Rough figures, taken from calculations and perturbed at random.

For a system consisting of cobalt interstitial migration in rutile germania (3+ charge state) (remark: At the highest saddle the closed shell isn't the lowest electronic state; If the spin changes on the way, to 4 unpaired electrons, the barrier in r2SCAN in the smaller cell could be as low as 1.75 eV; If the spin changes on the way, to 2 unpaired electrons, the barrier in r2SCAN could be as low as 1.59 eV; If the spin changes on the way, to 2 unpaired electrons, the barrier in HSE06 could be as low as 1.46 eV), the approximate r2SCAN meta-GGA upper bound on the 3D migration barrier is 2.9 eV.
With the approximate r2SCAN meta-GGA functional, the upper bound on the 3D migration barrier for calcium interstitial migration in ordered zinc blende InGaAs2 (2+ charge state) works out to 1.37 eV.
Entry for aluminum interstitial migration in zircon-type ZrSiO4 (3+ charge state): approximate r2SCAN meta-GGA upper bound on the 3D migration barrier = 2.20 eV.
Next is migration of the Mn(Ti)–V(Ti) pair in hcp titanium, where approximate r2SCAN meta-GGA puts the upper bound on the 3D migration barrier at about 0.8 eV.
Using approximate r2SCAN meta-GGA, we find that the upper bound on the 3D migration barrier for Zn migration by the interstitial mechanism in SiO2 (P3221, α-quartz, charge 0) is 0.85 eV.
For a system consisting of La migration by the interstitial mechanism in ZrSiO4 (I41/amd, zircon-type, charge +3) (remark: In r2SCAN a form with the displaced host atom further from the guest, or the host further rearranged, lies up to 0.2 eV below the lowest compact form), the approximate r2SCAN meta-GGA upper bound on the 3D migration barrier is 2.5 eV.
The approximate r2SCAN meta-GGA data give the upper bound on the 3D migration barrier for tungsten interstitial migration in zircon-type ZrSiO4 (6+ charge state) as 2.3 eV.
What does approximate r2SCAN meta-GGA give for the upper-bound migration energy Em parallel to the (0 1 0) plane of ruthenium interstitial migration in polar orthorhombic hafnia (2+ charge state)? 4.2 eV.
For migration of the P(N)–V(N) pair in aluminum nitride (1+ charge state), approximate r2SCAN meta-GGA gives the upper bound on the 3D migration barrier as about 5.28 eV.
Density functional theory with approximate r2SCAN meta-GGA puts the upper bound on the 3D migration barrier for migration of the In(Be)–V(Be) pair in wurtzite beryllium oxide (1- charge state) at 2.58 eV.
